Machine-learning estimates, not calculations

HfO2 [Pca21], Li on Hf's site next to Na on Hf's site by ML-HSE06 → pair binding energy for Fermi energy at mid-gap (isolated defects minus complex) -1.21 eV
corundum (Al2O3), Al monovacancy neighboring S incorporated on the O sublattice by ML-HSE06 → pair binding energy for Fermi energy at the valence band edge (isolated defects minus complex) 5.75 eV